Estimates, from a fitted model

# ML-estimated formation enthalpy [eV/atom]; ML-estimated coefficient of thermal conductivity [W m⁻¹ K⁻¹]; ML-estimated Debye temperature [kelvin]
MgO4Se is -1.7 5.2 482
Ni2Pb4O7 is -1.1 1.97 224
Mn0.94Zn0.06O is -2.0 5.3 501
CaP2Cl12 is -1.2 0.97 175
CoLa is -0.09 9.7 177
GdCo0.95Ir0.05O2.968 is -2.6 4.85 442
BeCCo is -0.07 31.9 684
Li3Ga3Bi2O9 is -1.9 2.40 358